Estimates for ideal, clean interfaces

Crystal  Method  Remark  Work of separation [J/m²]
I4/mcm W2B(101) on P63/mmc Ta2AlC(0001)  ML-r²SCAN+rVV10  -  5.95
Mo₂GaC (0001) (P6₃/mmc) grown on CsAu (110) (Pm-3m)  ML-r²SCAN+rVV10  this method failed a lab check: work of separation  1.32
Tl (0001)/TiSi₂ (001) (C49 structure) interface  ML-r²SCAN+rVV10  this method has passed no lab check, and failed one on pairs that react  1.16
P63/mmc Cr2AlC(0001) on Fm-3m CaF2(111)  ML-r²SCAN+rVV10  this method failed a lab check: work of separation  0.79
Cu (111) (Fm-3m) grown on TaRuSb (110) (F-43m)  ML-r²SCAN+rVV10  this method failed a lab check: work of separation  3.1
Na₃OCl (100) (Pm-3m) grown on SnF₃ (100) (Fm-3m)  ML-r²SCAN+rVV10  -  1.06
ThRh₃ (110) (Pm-3m) grown on NbPd₃ (001) (I4/mmm)  ML-r²SCAN+rVV10  -  5.02
Ni₃Se₂ (10-11) (R32) grown on Ba₂BiSbO₆ (01-12) (R-3)  ML-r²SCAN+rVV10  this method failed a lab check: work of separation  0.76